La-doped Al at 800 K | ML-r2SCAN | segregation free energy at grain boundaries (ΔF_seg) -1.79 eV